ML estimates for real and hypothetical materials:

CuVF6 (space group C2/m)
functional: ML-r²SCAN+U
hole eff. mass: 5.6 m0